Estimates from a network trained on simulations for real and hypothetical materials.

With ML-DFT-r2SCAN, we obtain for orthorhombic Zr₂RuPt₅ (space group Pbam, #55) an Im ε_inter at ħω = 0.75 eV of 29.6.

Calculations on hexagonal Mg₃Sc₃Bi₂Ir (space group P6̄2m, #189) with ML-DFT-r2SCAN yield an Im ε_inter at ħω = 0.75 eV of 20.7.

Calculations on SrPt3Zn2 (space group P6/mmm) with ML-DFT-r2SCAN yield an Im ε_inter at ħω = 0.75 eV of 25.0.

Calculations on SrRhAl2 (space group R-3m) with ML-DFT-r2SCAN yield an Im ε_inter at ħω = 0.75 eV of 23.0.